Machine-learning estimates, not calculations

Q: What does surrogate r2SCAN+rVV10 give for tin selenide (010) (Cmcm) covered by magnesium iodide (0001) (P-3m1)?
A: The work of interfacial separation is 0.22 J m-2.

Task: estimate the surrogate r2SCAN+rVV10 result for iron(110) on top of Ta-terminated Ta2AlC(0001) (211 MAX type) (remark: this method has passed no lab check, and failed one on pairs that react).
Answer: work of separation (WoS) 5.1 J m-2

Task: estimate the surrogate r2SCAN+rVV10 result for Ca3BiN(110) (Pm-3m) covered by palladium(110) (Fm-3m) (remark: this method failed a lab check: work of separation).
Answer: work of interfacial separation 2.57 J m-2

Q: What does surrogate r2SCAN+rVV10 give for LaMg3(111) (Fm-3m) covered by cobalt monoboride (001) (Pnma)?
A: The work of interfacial separation is 3.18 J m-2.

Task: estimate the surrogate r2SCAN+rVV10 result for FeAl6(100) (Cmcm) covered by YAg(110) (Pm-3m).
Answer: work of interfacial separation 2.61 J m-2

Task: estimate the surrogate r2SCAN+rVV10 result for CoPt(101) (P4/mmm) covered by La10Si8O3(10-10) (P6/mmm).
Answer: work of interfacial separation 3.12 J m-2

Q: What does surrogate r2SCAN+rVV10 give for Mo3Ge(111) (Pm-3n) covered by Ag3Sn(100) (Pmmn)?
A: The work of interfacial separation is 2.85 J m-2.

Task: estimate the surrogate r2SCAN+rVV10 result for P21/c SrBiO3(011) on R-3c InF3(01-12).
Answer: work of interfacial separation 1.11 J m-2

Q: What does surrogate r2SCAN+rVV10 give for Fm-3m LiBr(110) on P-3m1 BaMg2P2(0001)?
A: The work of interfacial separation is 0.45 J m-2.

Task: estimate the surrogate r2SCAN+rVV10 result for zirconium oxysulfide (100) (P213) covered by copper disulfide (100) (Pa-3) (remark: this method failed a lab check: work of separation).
Answer: work of interfacial separation 1.11 J m-2

Q: What does surrogate r2SCAN+rVV10 give for hafnium(10-11) (P63/mmc) covered by tantalum monoboride (010) (Cmcm)?
A: The work of interfacial separation is 5.15 J m-2.

Task: estimate the surrogate r2SCAN+rVV10 result for I41md NbAs(101) on Pnma MoGe2(001).
Answer: work of interfacial separation 3.61 J m-2

Q: What does surrogate r2SCAN+rVV10 give for CaAg(001) (Cmcm) covered by titanium aluminide (101) (P4/mmm)?
A: The work of interfacial separation is 1.94 J m-2.

Task: estimate the surrogate r2SCAN+rVV10 result for Mg3NF3(100) (Pm-3m) covered by rhodium(III) sulfide (100) (Pbcn).
Answer: work of interfacial separation 1 J m-2

Q: What does surrogate r2SCAN+rVV10 give for YZn(111) (Pm-3m) covered by Ag3Sn(100) (Pmmn)?
A: The work of interfacial separation is 2.16 J m-2.

Task: estimate the surrogate r2SCAN+rVV10 result for V3Ge(110) (Pm-3n) covered by palladium monotelluride (10-10) (P63/mmc).
Answer: work of interfacial separation 3.7 J m-2

Q: What does surrogate r2SCAN+rVV10 give for antimony telluride (0001) (R-3m) covered by boron suboxide (01-12) (R-3m)?
A: The work of interfacial separation is 1.54 J m-2.

Q: What does surrogate r2SCAN+rVV10 give for ThGe(100) (Fm-3m) covered by Pd4Se(001) (P-421c)?
A: The work of interfacial separation is 3.33 J m-2.

Q: What does surrogate r2SCAN+rVV10 give for CuPd(110) on top of tantalum hemicarbide (01−12) (anti-CdI2 type) (remark: this method has passed no lab check, and failed one on pairs that react)?
A: The work of separation (WoS) is 3.83 J m-2.

Task: estimate the surrogate r2SCAN+rVV10 result for Pmmn RuB2(100) on Pm-3m RuAl(110).
Answer: work of interfacial separation 5.12 J m-2

Task: estimate the surrogate r2SCAN+rVV10 result for Pnnm Ti2Se(010) on P6/mmm ThIr5(10-10).
Answer: work of interfacial separation 4.27 J m-2

Task: estimate the surrogate r2SCAN+rVV10 result for barium carbonate (100) (Pnma) covered by PtSn2(111) (Fm-3m) (remark: this method failed a lab check: work of separation).
Answer: work of interfacial separation 0.44 J m-2

Task: estimate the surrogate r2SCAN+rVV10 result for rhenium(0001) on top of divanadium carbide (110) (ζ-Fe2N type) (remark: this method has passed no lab check, and failed one on pairs that react).
Answer: work of separation (WoS) 4.97 J m-2

Task: estimate the surrogate r2SCAN+rVV10 result for PrHg(110) (Pm-3m) covered by copper germanide (100) (Pmmn).
Answer: work of interfacial separation 2.21 J m-2